Estimates, from a fitted model

# ML-estimated Debye temperature [kelvins]
BaNiP: 267
LiCa3Be4As4P: 410
NdNiS: 301
BaFe2As0.99P1.01: 344
PrLaSe: 201
BaCu4Ge2Se2S5: 274
EuIr2Sn2: 188
Ir1.08Si0.99Ge0.01: 305
NdRuVO [No. 129]: 305
Tl2InAg2S7: 177
InPd3Ga7: 280
SmCuAs [No. 191]: 313
Ho2Co12Si7: 504
FeGeS3: 277
Ti0.96Cr0.04ClO: 296
Pb1.82Bi0.18Pd: 158